Within ML-HSE06 + SOC, Al0.75Ga0.25P/GaSb on GaAs(110) (remark: this method failed a lab check) is found to have a hole barrier from the first layer into the second of -1.90 eV.

In0.1875Al0.0625Ga0.75As/GaAs0.625P0.375 on GaAs(001) was studied in ML-HSE06 + SOC (remark: this method failed a lab check), where its hole barrier from the first layer into the second equals 0.15 eV.

Within ML-HSE06 + SOC, the In0.1875Al0.8125As0.625P0.375–GaAs1−xSbx (x = 0.0625) heterointerface grown on AlAs0.25P0.75(110) (remark: this method failed a lab check) is found to have a hole barrier from the first layer into the second of -0.76 eV.

Within ML-HSE06 + SOC, GaSb/AlAs0.1875Sb0.8125 on GaAs(001) (remark: this method failed a lab check) is found to have a hole barrier from the first layer into the second of 0.63 eV.

AlAs0.1875P0.8125/Al0.75Ga0.25As0.625P0.375 on AlAs0.6875P0.3125(001) was studied in ML-HSE06 + SOC (remark: this method failed a lab check), where its hole barrier from the first layer into the second equals -0.31 eV.

the Al0.625Ga0.375As0.4375P0.5625–InxAl1−xAs (x = 0.0625) heterointerface grown on Al0.5625Ga0.4375P(001) was studied in ML-HSE06 + SOC (remark: this method failed a lab check), where its hole barrier from the first layer into the second equals -0.21 eV.

the Ge–AlAs1−xPx (x = 0.4375) heterointerface grown on InP(110) was studied in ML-HSE06 + SOC (remark: this method failed a lab check), where its hole barrier from the first layer into the second equals 1.22 eV.

the HgxCd1−xTe (x = 0.625)–Zn0.1875Cd0.8125Se0.25Te0.75 heterointerface grown on CdTe(110) was studied in ML-HSE06 + SOC (remark: this method failed a lab check), where its hole barrier from the first layer into the second equals 0.34 eV.